A fitted model's guesses for possibly hypothetical materials.

When Na2NbO3 in Immm is calculated with ML-r²SCAN, the predicted energy gap is 0.00 eV. We ran ML-r²SCAN on Sr2La2HfTaAg4 in Amm2 and found that its predicted energy gap is 0.00 eV. We ran ML-r²SCAN on Tb11Co4Zn9 in Cmmm (remark: 4f levels left out) and found that its predicted energy gap is 0.00 eV. We ran ML-r²SCAN on Sr2ZrO3 in Immm and found that its predicted energy gap is 0.00 eV. We ran ML-r²SCAN on Sr2Pt2Zn3In in Cm and found that its predicted energy gap is 0.00 eV. When PbHgTe in P21/m is calculated with ML-r2SCAN+rVV10, the predicted energy gap is 0.17 eV. When LiMg2Al2PTe4 in P21/c is calculated with ML-r2SCANh, the predicted energy gap is 3.04 eV. We ran ML-r²SCAN on HfFe4Cu4Ag2Pt17 in P-6m2 and found that its predicted energy gap is 0.00 eV.